tetragonal AgZn2AlS4 (I-4) / ML-DFT (r2SCAN) / ΔHf: -0.92 eV/atom
Y3Au4 (R-3m), (01-12) surface / ML-r2SCAN+rVV10 / work function: 3.48 eV
monoclinic Cs2ZnSe2 (C2/m) / ML-r2SCAN+rVV10 / predicted band gap: 2.46 eV
Be4B on 6H-SiC(0001) / ML-r2SCAN with HSE06 band edges (remark: this method failed a lab check) / ΦBn: 0.63 eV
triclinic B4As2O11 (P-1), boron vacancy (V_B), at the defect's most favorable μ limit / ML-r2SCAN with HSE06 band edges (remark: further charges may be stable) / E_form (EF at midgap): 4.21 eV
cubic ZrOS(100)/monoclinic Ag2SiS3(001) / ML-r2SCAN+rVV10 (remark: this method failed a lab check) / work of separation per unit area: 1.03 J/m²
hexagonal Mg3Cd4S7 (10-10) surface (P63) / ML-DFT (r2SCAN) / specific surface energy: 0.51 J/m²
rhombohedral Cs2CdSiSe4 (R3m) / ML-r2SCAN+rVV10 / bulk modulus: 20.6 GPa
α-Ta, dilute Ga impurity / ML-DFT (r2SCAN) / solution energy referenced to the solute's elemental chemical potential: -0.40 eV
monoclinic Ti6Sn7O26 (P21/c) / ML-r2SCANh / ε(0): 30.7
BaAs (P-6m2), (11-21) surface / ML-r2SCAN+rVV10 / specific surface energy: 0.68 J/m²
LaGa2 contact to SiGe(110) / ML-DFT (r2SCAN) / specific interfacial energy: 0.49 J/m²
La5Al2Ga3Sb10 (C2221) / ML-r2SCAN+rVV10 / free-carrier plasma frequency: 2.49 eV
tetragonal Cd3SiO5 (P4/nmm), antimony replacing oxygen (Sb_O), at the defect's most favorable μ limit / ML-r2SCAN with HSE06 band edges (remark: further charges may be stable) / E_form (EF at midgap): 2.63 eV
AgMg(110) in contact with TiO2(101) (rutile structure) / ML-r2SCAN+rVV10 (remark: this method failed a lab check) / interface separation energy: 1.37 J/m²
monoclinic ordered Ba0.4Sr0.6O (C2/m) / ML-DFT (r2SCAN) / mh*: 1.60 m₀
cubic LiYSe2 (Fd-3m) / ML-DFT (r2SCAN) / ΔHf: -1.96 eV/atom
amorphous Ga42Zn42W16 oxide / ML-r2SCAN+rVV10 (remark: a learned potential made the glass) / ΔEf: -1.91 eV/atom
Hf0.79W0.11Cu0.1 glass / ML-DFT (r2SCAN) (remark: a learned potential made the glass) / dens.: 13.86 g/cc
amorphous W0.47Y0.4B0.13O2.21 / ML-DFT (r2SCAN) (remark: a learned potential made the glass) / εs: 12.3
tetragonal YCrO4 (I4122) / ML-hybrid DFT (HSE06) / electronic contribution to the dielectric constant: 4.08
amorphous Ga0.07As0.43Se0.36S0.14 / an ML model of a learned potential / dens.: 4.13 g/cc
amorphous Hf50Ti28La22 oxide / ML-DFT (r2SCAN) (remark: a learned potential made the glass) / εs: 22.3
trigonal Cs6Mo2O7ClF3 (P3m1) / ML-DFT (r2SCAN) / average electron effective mass: 5.3 m₀